- Ba2Mg2Sb2S (Pm): ML-r²SCAN+rVV10 minimum lattice thermal conductivity κ_min 0.483 W/mK
- SmRh2Ga2 (I4/mmm): ML-r2SCAN (remark: probably metallic, and in good metals electrons carry most of the heat) minimum lattice thermal conductivity κ_min 0.759 W/mK
- InNi8Sn3B (P21/m): ML-r2SCAN (remark: probably metallic, and in good metals electrons carry most of the heat) minimum lattice thermal conductivity κ_min 0.99 W/mK
- Li3Zn (R-3m): ML-r2SCAN (remark: probably metallic, and in good metals electrons carry most of the heat) minimum lattice thermal conductivity κ_min 0.782 W/mK
- GaVO4 (P21/c): ML-r²SCAN+U minimum lattice thermal conductivity κ_min 1.30 W/mK
- K2Ni4AgAuS10 (C2/c): ML-r2SCAN minimum lattice thermal conductivity κ_min 0.545 W/mK
- Cr2Sb3 (C2/m): ML-r2SCAN (remark: probably metallic, and in good metals electrons carry most of the heat) minimum lattice thermal conductivity κ_min 0.604 W/mK
- Sc3NiC4 (Immm): ML-r2SCAN (remark: probably metallic, and in good metals electrons carry most of the heat) minimum lattice thermal conductivity κ_min 2.21 W/mK
- Ba8PtSi2O14 (C2): ML-r2SCAN minimum lattice thermal conductivity κ_min 0.760 W/mK
- ScSn3F6 (P-1): ML-r2SCAN minimum lattice thermal conductivity κ_min 0.459 W/mK
- LaNi3AuAl (P2/m): ML-r2SCAN (remark: probably metallic, and in good metals electrons carry most of the heat) minimum lattice thermal conductivity κ_min 0.813 W/mK
- AlIn3Bi4S12 (Ama2): ML-r²SCAN+rVV10 minimum lattice thermal conductivity κ_min 0.480 W/mK